Surrogate-model predictions

crystal, space group, system, method, migration barrier [eV]
Ge (germanium), "Fd-3m, cubic", "diffusion of germanium-site nickel via germanium vacancies, diamond-cubic, q=+2", estimated HSE, 1.28
MgO (magnesium oxide), "Fm-3m, cubic", "sodium hopping between interstitial positions, rock-salt, q=+1", estimated HSE, 1.14
GeO2 (germania), "P3_121, trigonal", "manganese hopping between interstitial positions, α-quartz, q=+3", ML-r²SCAN, 0.43
Si, Fd-3m, "Ni migration by the vacancy mechanism, diamond-cubic, on Si's site, paired with a vacancy of Si, charge 0", ML-HSE, 1.35
HfZrO4, Pc, "N migration by the interstitial mechanism, ordered ferroelectric, charge -1", estimated HSE, 1.04
ZnSe (zinc selenide), "F-43m, cubic", "sulfur hopping between interstitial positions, zinc-blende, q=+2", ML-predicted r²SCAN, 0.81
BAs (boron arsenide), "F-43m, cubic", "diffusion of boron-site molybdenum via boron vacancies, zinc-blende, q=-2", surrogate r²SCAN, 3.68
Al2O3, C2/m, "P migration by the vacancy mechanism, θ-phase, on O's site, paired with a vacancy of O, charge -1", estimated HSE, 4.48
ZnO (zinc oxide), "P6_3mc, hexagonal", "iron hopping between interstitial positions, wurtzite, q=+1", ML-HSE, 0.48
Sc2O3 (scandia), "Ia-3, cubic", "iron hopping between interstitial positions, bixbyite, q=+3", ML-estimated r²SCAN, 1.65
AlN (aluminum nitride), "P6_3mc, hexagonal", "bismuth hopping between interstitial positions, wurtzite, q=+3", ML-predicted r²SCAN, 1.73
HfO2 (hafnia), "P2_1/c, monoclinic", "iodine hopping between interstitial positions, monoclinic, q=+3", surrogate HSE, 2.35